Estimates for ideal, clean interfaces

{"compound": "loellingite FeAs2(010) with a hexagonal Zr(10-11) overlayer", "method": "ML-predicted r²SCAN+rVV10", "remark": "this method failed a lab check: work of separation", "work of separation [J/m²]": 3.46}
{"compound": "InSe(0001) (P6_3/mmc) with an orthorhombic Ba2ZnSb2(110) overlayer", "method": "ML-predicted r²SCAN+rVV10", "work of separation [J/m²]": 0.34}
{"compound": "cubic La2Hf2O7(110) with a cubic SrHg(110) overlayer", "method": "ML-predicted r²SCAN+rVV10", "remark": "this method failed a lab check: work of separation", "work of separation [J/m²]": 0.92}
{"compound": "hexagonal Be(0001) with a cubic LuMg(100) overlayer", "method": "ML-predicted r²SCAN+rVV10", "work of separation [J/m²]": 3}
{"compound": "tetragonal CdZnTe2(100) [zincblende (110)] with an AlB2-type ThNi2(10-10) overlayer", "method": "ML-predicted r²SCAN+rVV10", "remark": "this method failed a lab check: work of separation", "work of separation [J/m²]": 1.78}
{"compound": "cubic Rb2SnCl6(100) with a tetragonal Nb5Si3(100) overlayer", "method": "ML-predicted r²SCAN+rVV10", "remark": "this method failed a lab check: work of separation", "work of separation [J/m²]": 0.52}
{"compound": "Pm-3m TiRe(100) on Cmcm YGe(111)", "method": "ML-predicted r²SCAN+rVV10", "work of separation [J/m²]": 3.42}
{"compound": "rhombohedral CaMgC2O6(10-14) with a cubic Li3Sb(111) overlayer", "method": "ML-predicted r²SCAN+rVV10", "work of separation [J/m²]": 0.78}
{"compound": "Fm-3m Ca(111) on Cc Cu2SiSe3(010)", "method": "ML-predicted r²SCAN+rVV10", "remark": "this method failed a lab check: work of separation", "work of separation [J/m²]": 2.09}
{"compound": "Fd-3m TiW(111) [bcc (111)] on I-42m V3S(110)", "method": "ML-predicted r²SCAN+rVV10", "work of separation [J/m²]": 3.92}
{"compound": "Sn(100) in contact with YB-ended YB2(11−21)", "method": "ML-predicted r²SCAN+rVV10", "remark": "this method has passed no lab check, and failed one on pairs that react", "work of separation [J/m²]": 1.66}
{"compound": "Cmcm ScGe(111) on P63/mmc NiSb(10-10)", "method": "ML-predicted r²SCAN+rVV10", "work of separation [J/m²]": 1.22}